Estimated by a model fitted to DFT

formula & space group & system & functional & result \\
\hline
wurtzite GaN & P63mc & O on N's site next to interstitial Co & ML-predicted HSE06 & binding energy ((O$_\text{N}$–Co$_\text{i}$)[0] from O$_\text{N}$[+] + Co$_\text{i}$[+] + 2 e⁻, isolated defects minus complex) -0.07 eV \\
CuAu-I ordered InGaAs2 & P-4m2 & C on In's site next to N on As's site, an ordered alloy & ML-predicted HSE06 & binding energy ((C$_\text{In}$–N$_\text{As}$)[+] from C$_\text{In}$[+] + N$_\text{As}$[0], isolated defects minus complex) -0.1 eV \\
α-quartz silica & P3$_{2}$21, No. 154 & (Mg$_\text{Si}$–Sb$_\text{Si}$) defect complex & ML-predicted HSE06 & binding energy ((Mg$_\text{Si}$–Sb$_\text{Si}$)[0] from Mg$_\text{Si}$[-] + Sb$_\text{Si}$[+], isolated defects minus complex) 1.6 eV \\
4H-silicon carbide & - & (Bi$_\text{C}$–V$_\text{Si}$) defect complex & ML-HSE06 & binding energy ((Bi$_\text{C}$–V$_\text{Si}$)[3-] from Bi$_\text{C}$[-] + V$_\text{Si}$[2-], isolated defects minus complex) 5.33 eV \\
cubic indium phosphide & F-43m, No. 216 & (Cd$_\text{In}$–I$_\text{P}$) defect complex & surrogate HSE06 & binding energy ((Cd$_\text{In}$–I$_\text{P}$)[+] from Cd$_\text{In}$[-] + I$_\text{P}$[2+], isolated defects minus complex) 0.87 eV \\
HfO$_{2}$ (hafnium oxide) & Pca2$_{1}$, No. 29 & (W$_\text{Hf}$–Cr$_\text{i}$) defect complex & estimated HSE06 & binding energy ((W$_\text{Hf}$–Cr$_\text{i}$)[0] from W$_\text{Hf}$[0] + Cr$_\text{i}$[0], isolated defects minus complex) 0.77 eV \\
cubic boron nitride & - & (S$_\text{N}$–W$_\text{B}$) defect complex & ML-predicted HSE06 & binding energy ((S$_\text{N}$–W$_\text{B}$)[4+] from S$_\text{N}$[+] + W$_\text{B}$[3+], isolated defects minus complex) -2.38 eV \\
hafnon (hafnium silicate) & - & (W$_\text{Hf}$–N$_\text{i}$) defect complex & surrogate HSE06 & binding energy ((W$_\text{Hf}$–N$_\text{i}$)[-] from W$_\text{Hf}$[0] + N$_\text{i}$[-], isolated defects minus complex) 1.22 eV \\
diamond cubic silicon & Fd-3m, No. 227 & (H$_\text{i}$–Si$_\text{i}$) defect complex & ML-predicted HSE06 & binding energy ((H$_\text{i}$–Si$_\text{i}$)[+] from H$_\text{i}$[+] + Si$_\text{i}$[0], isolated defects minus complex) 2.53 eV \\
InGaZnO$_{4}$ (IGZO) & P2/m, No. 10 & (V$_\text{Zn}$–Cr$_\text{i}$) defect complex, ordered alloy & estimated HSE06 & binding energy ((V$_\text{Zn}$–Cr$_\text{i}$)[+] from V$_\text{Zn}$[2-] + Cr$_\text{i}$[3+], isolated defects minus complex) 4.59 eV \\
beta-Ga2O3 & C2/m & Zn on Ga's site next to interstitial O & estimated HSE06 & binding energy (neutral pair from neutral constituents, isolated defects minus complex) 1.29 eV \\
c-indium oxide & - & (C$_\text{In}$–Ti$_\text{In}$) defect complex & surrogate HSE06 & binding energy (Fermi level in the middle of the gap, isolated defects minus complex) 0.24 eV \\
sphalerite zinc telluride & - & (Al$_\text{Zn}$–Ga$_\text{Zn}$) defect complex & ML-HSE06 & binding energy ((Al$_\text{Zn}$–Ga$_\text{Zn}$)[0] from Al$_\text{Zn}$[+] + Ga$_\text{Zn}$[-], isolated defects minus complex) 0.47 eV \\
HfZrO$_{4}$ (HZO) & Pc, No. 7 & (V$_\text{Hf}$–V$_\text{Zr}$) defect complex, ordered alloy & ML-predicted HSE06 & binding energy (neutral pair from neutral constituents, isolated defects minus complex) 1.33 eV \\
sinoite (disilicon dinitride oxide) & - & (Cl$_\text{O}$–Zr$_\text{Si}$) defect complex & ML-HSE06 & binding energy (Fermi level at the valence band maximum, isolated defects minus complex) 0.58 eV \\
zinc blende gallium arsenide & F-43m, No. 216 & (As$_\text{Ga}$–Cd$_\text{Ga}$) defect complex & ML-estimated HSE06 & binding energy ((As$_\text{Ga}$–Cd$_\text{Ga}$)[0] from As$_\text{Ga}$[+] + Cd$_\text{Ga}$[-], isolated defects minus complex) 0.34 eV \\
anatase TiO2 & I41/amd & Ge on Ti's site next to Mg on Ti's site & ML-HSE06 & binding energy (Fermi level at the conduction band minimum, isolated defects minus complex) 0.06 eV \\
monoclinic zirconia & P2$_{1}$/c, No. 14 & (Mg$_\text{Zr}$–Y$_\text{Zr}$) defect complex & surrogate HSE06 & binding energy (neutral pair from neutral constituents, isolated defects minus complex) 0.94 eV \\
tungstenite (tungsten disulfide) & P6$_{3}$/mmc, No. 194 & (Na$_\text{W}$–Y$_\text{W}$) defect complex & surrogate HSE06 & binding energy ((Na$_\text{W}$–Y$_\text{W}$)[-] from Na$_\text{W}$[-] + Y$_\text{W}$[0], isolated defects minus complex) 1.47 eV \\
sapphire (alumina) & - & (Nb$_\text{Al}$–V$_\text{Al}$) defect complex & ML-estimated HSE06 & binding energy ((Nb$_\text{Al}$–V$_\text{Al}$)[3+] from Nb$_\text{Al}$[2+] + V$_\text{Al}$[+], isolated defects minus complex) -0.08 eV \\
2H-aluminum nitride & - & (Si$_\text{Al}$–K$_\text{i}$) defect complex & ML-predicted HSE06 & binding energy ((Si$_\text{Al}$–K$_\text{i}$)[2+] from Si$_\text{Al}$[+] + K$_\text{i}$[+], isolated defects minus complex) -0.5 eV \\
zinc blende aluminum arsenide & - & (Si$_\text{Al}$–Sr$_\text{Al}$) defect complex & ML-HSE06 & binding energy (Fermi level at the conduction band minimum, isolated defects minus complex) 0.52 eV \\
periclase (magnesium oxide) & - & (Ge$_\text{Mg}$–Nb$_\text{Mg}$) defect complex & surrogate HSE06 & binding energy ((Ge$_\text{Mg}$–Nb$_\text{Mg}$)[3-] from Ge$_\text{Mg}$[2-] + Nb$_\text{Mg}$[0] + e⁻, isolated defects minus complex) 1.17 eV \\
3C-gallium phosphide & - & (Na$_\text{i}$–Ni$_\text{i}$) defect complex & ML-estimated HSE06 & binding energy ((Na$_\text{i}$–Ni$_\text{i}$)[2+] from Na$_\text{i}$[+] + Ni$_\text{i}$[+], isolated defects minus complex) -0.27 eV \\